Calculated results with some random noise added

Calculations on the Y_{Zr}-Al_{Zr} complex in monoclinic zirconium oxide with approximate HSE06 yield a binding energy of the complex for E_F at the CBM (positive if bound) of 0.29 eV.

With approximate HSE06, we obtain for the V_{O}-F_{O} complex in alpha-aluminium oxide a binding energy of the complex for F_{O}^{•} + V_{O}′ → (F_{O}-V_{O})^{×} (positive if bound) of 1.27 eV.

With approximate HSE06, we obtain for the N_{O}-F_{O} complex in hexagonal lanthanum(III) oxide (remark: the host may rearrange around F_O–N_O(+6); F_O–N_O(+6) may not be converged; the host may rearrange around N_O(+5); N_O(+5) may not be converged) a binding energy of the complex for F_{O}^{•} + N_{O}^{•••••} → (F_{O}-N_{O})^{••••••} (positive if bound) of -0.85 eV.

With approximate HSE06, we obtain for the S_{N}-F_{N} complex in gallium(III) nitride a binding energy of the complex for E_F at the CBM (positive if bound) of 0.65 eV.